ML-r²SCAN predicts that SrCa6Pd3O12 (P2/c) has a modulus of rigidity (G) of 55 GPa.
ML-r²SCAN predicts that Pd7PbIn2 (I4/mmm) has an unscreened plasma frequency of 4.53 eV.
ML-r2SCAN+U, with HSE06's ε∞ gives Ta6TiCu3Ir3O23 (P-3m1) a static dielectric constant κ of 51.8.
ML-r²SCAN predicts that Pd2Ge/BeTe(110) has a specific interfacial energy of 1.11 J m⁻².
ML-r²SCAN predicts that the (100) surface of CdRuO3 (Cmcm) has an Ead of H using r²SCAN of -1.02 eV.
ML-r2SCAN+rVV10 gives CdAl2SiP4 (P-42m) an estimated energy band gap of 1.40 eV.
ML-r²SCAN gives K3Sr2NbSe6 (P21) an ε∞ (r2SCAN) of 5.20.
ML-HSE06 predicts that a lanthanum atom occupying a strontium lattice site in Ba4SrO5 (I4/m) (remark: further charges may be stable) has a (+1/0) defect level above the top of the valence band of 3.52 eV.
ML-GW (G0W0@r2SCAN) predicts that Mg3(AlO3)F3 (P63/m) has an estimated energy band gap of 8.94 eV.
ML-r²SCAN gives non-crystalline Ni0.76Hf0.15Mo0.09 (remark: a learned potential made the glass; the modulus is about 15% above a fully relaxed glass's) a Young modulus of 130 GPa.
ML-r2SCAN+rVV10 with HSE06 band edges predicts that C2/c CaAl4O7(110) on Fm-3m CeO2(110) has a valence-band offset (CaAl4O7 minus CeO2) of 0.18 eV.
ML-r²SCAN gives ScGaSiAgPd (I4/mmm) an unscreened plasma frequency of 4.56 eV.
ML-r²SCAN predicts that the (001) ZrPd surface (Pnma) has an electron work function of 3.86 eV.
ML-r²SCAN gives Ra2LaTaO6 (Fm-3m) an estimated energy band gap of 4.05 eV.
ML-r²SCAN gives the (010) surface of Sc3GeO4 (Cmmm) a surface energy of 0.69 J m⁻².
ML-r²SCAN predicts that the (101) Bi2NpO6 surface (Pnnm) (from the bulk band edges) has an ionisation energy of 5.58 eV.